Estimated by a model fitted to DFT

We ran ML-predicted r2SCAN+rVV10 on the Fm$\bar{3}$m Co$_2$FeAl (100)/I$\bar{4}$2m Ag$_2$ZnSnS$_4$ (110) interface (remark: this method failed a lab check: work of separation) and found that its work of separation is 2.6 J m⁻².

We ran ML-predicted r2SCAN+rVV10 on the I4/mcm Ta$_2$Ni (110)/R$\bar{3}$ ZnPdF$_6$ (0001) interface (remark: this method failed a lab check: work of separation) and found that its work of separation is 6.73 J m⁻².

When the Fm$\bar{3}$m TiC (100)/Pmmn Cu$_3$Al (001) interface is calculated with ML-predicted r2SCAN+rVV10, the work of separation is 2.11 J m⁻².

We ran ML-predicted r2SCAN+rVV10 on the Pm$\bar{3}$n Nb$_3$Au (110)/Pm$\bar{3}$m LuPd (110) interface and found that its work of separation is 3.18 J m⁻².

When the I4$_1$22 CdAs$_2$ (100)/I$\bar{4}$2m Ag$_2$BaGeS$_4$ (110) interface is calculated with ML-predicted r2SCAN+rVV10, the work of separation is 0.83 J m⁻².

When the Fm$\bar{3}$m DyH$_2$ (111)/Fm$\bar{3}$m KCl (100) interface is calculated with ML-predicted r2SCAN+rVV10 (remark: this method failed a lab check: work of separation), the work of separation is 0.25 J m⁻².

We ran ML-predicted r2SCAN+rVV10 on the P6$_3$22 Ni$_3$N (0001)/P4/mmm CoPt (001) interface and found that its work of separation is 4.42 J m⁻².

When the I4$_1$/amd WB (112)/I4/mmm OsAl$_2$ (001) interface is calculated with ML-predicted r2SCAN+rVV10 (remark: this method failed a lab check: work of separation), the work of separation is 3.7 J m⁻².